Task: estimate the ML-r2SCAN+rVV10 result for Zn2SiTe4 (space group R32, rhombohedral).
Answer: estimated direct band gap with SOC 1.2 eV

Q: What does ML-r2SCAN meta-GGA give for Eu2InCrO6 (space group P-1, triclinic)?
A: The largest phonon band gap is 30 cm⁻¹.

Q: What does ML-HSE06 with spin–orbit coupling give for the GaAs/Al0.25Ga0.75As0.6875Sb0.3125 interface grown on In0.875Al0.125As(001)?
A: The estimated bandgap of Al0.25Ga0.75As0.6875Sb0.3125 is 0.63 eV.

Q: What does ML-r2SCAN meta-GGA give for Mn5In4 (space group P-6m2, hexagonal)?
A: The Fermi velocity vF (rms) is 3.6 ×10⁵ m/s.

Task: estimate the ML-r2SCAN meta-GGA result for RhPdAlSn (space group F-43m).
Answer: ε″ (interband, 5 eV) 7.8

Q: What does ML-r2SCAN+U give for CoPS4 (space group C2221, orthorhombic)?
A: The highest Γ-point LO phonon wavenumber is 603 cm⁻¹.

Task: estimate the ML-r2SCAN meta-GGA result for Cs2Y3Ga2Au3Se9S3 (space group P3m1).
Answer: estimated Eg (direct) 0.7 eV

Q: What does ML-r2SCAN meta-GGA give for TaNb3Mn8 (space group P1, triclinic)?
A: The transverse sound velocity is 3.4 km s⁻¹.

Q: What does ML-r2SCAN+rVV10 give for InGeBi (space group Pnma, orthorhombic)?
A: The ε″ (interband, 0.5 eV) is 117.

Q: What does ML-r2SCAN meta-GGA give for CsRb3Li8Mn4O8 (space group P-1, triclinic)?
A: The electron DOS effective mass is 1.2 m₀.

Task: estimate the ML-r2SCAN meta-GGA result for K2FeHgI3O11 (space group P-1, triclinic) (at T = 300 K).
Answer: 90% thermal conductivity accumulation frequency 172 cm⁻¹

Q: What does ML-r2SCAN meta-GGA give for BaBi3Fe4 (space group Im-3m, cubic)?
A: The optical absorption per unit volume of a small spherical particle in water between 700 and 1350 nm is 5.7 μm²/μm³.

Q: What does ML-r2SCAN+rVV10 shifted to the HSE06 gap give for Li10Sm3H4I19 (space group Fmmm, orthorhombic)?
A: The Vd is 19.

Task: estimate the ML-r2SCAN meta-GGA result for Sc2Cu2Hg15 (space group R-3m, rhombohedral).
Answer: color coordinate L* 84

Q: What does ML-r2SCAN+rVV10 and r2SCAN give for Cs2NiBi2 (space group Cmcm)?
A: The highest polar LO phonon frequency is 225 cm⁻¹.

Q: What does ML-r2SCAN+rVV10 give for Sr5OS4 (space group I4)?
A: The vibrational Helmholtz free energy at 298 K is -21 meV/atom.

Task: estimate the ML-r2SCAN meta-GGA result for Ti4Co3BiAu2C2N (space group P-6m2).
Answer: ε″ (interband, 0.5 eV) 59

Q: What does ML-r2SCAN with spin–orbit coupling give for Sr4BiTaO8 (space group P-1, triclinic)?
A: The spin-splitting coefficient α for conduction electrons is 0.000 eV Å.

Q: What does ML-r2SCAN meta-GGA give for YPtAu11 (space group C2/m)?
A: The minimum Drude plasma frequency over polarization directions is 4.3 eV.

Q: What does ML-r2SCAN+rVV10 give for Y6Sb5Bi (space group C2/m, monoclinic)?
A: The reflectance (λ = 650 nm) is 40 %.

Task: estimate the ML-r2SCAN meta-GGA result for Mn3Zr (space group Fm-3m).
Answer: ρλ 14 ×10⁻¹⁶ Ω m²

Task: estimate the ML-r2SCAN meta-GGA result for GaSiAs3 (space group Pnma, orthorhombic).
Answer: vl 5.0 km s⁻¹

Q: What does ML-r2SCAN meta-GGA give for RaMg3(P2O7)2 (space group P21/c, monoclinic)?
A: The transverse contraction ratio is 0.24.

Q: What does ML-r2SCAN meta-GGA give for Hf2Nb4Y3P3 (space group C2/c)?
A: The cohesive energy including spin-orbit coupling is 5.8 eV per atom.

Task: estimate the ML-r2SCAN meta-GGA result for KHC3O2 (space group P21/c, monoclinic).
Answer: vibrational Helmholtz free energy at 50 K 142 meV/atom

Task: estimate the ML-r2SCAN shifted to the HSE06 gap result for BiZrTaO6 (space group P-31c, trigonal).
Answer: zero-frequency electronic refractive index 2.2

Task: estimate the ML-r2SCAN meta-GGA result for CaAg2Si (space group Cmcm, orthorhombic).
Answer: reflectance (λ = 633 nm) 49 %

Q: What does ML-r2SCAN meta-GGA give for Sc2PdAuZn4 (space group Amm2, orthorhombic)?
A: The ε″ (interband, 1.25 eV) is 25.

Task: estimate the ML-r2SCAN shifted to the HSE06 gap result for Rb3Tl2PuO6 (space group C2/m, monoclinic).
Answer: Vd 11

Task: estimate the ML-r2SCAN+rVV10 and r2SCAN result for AgGaI4 (space group C2/c, monoclinic).
Answer: αe 1.9

Task: estimate the ML-r2SCAN meta-GGA result for NbRuRhPt (space group Pmmm, orthorhombic).
Answer: ε″ (interband, 5 eV) 8.4

Q: What does ML-r2SCAN+U+rVV10 shifted to the HSE06 gap give for KCo2RhF8 (space group R-3, rhombohedral)?
A: The α at 589 nm (direct transitions only) is 0 per μm.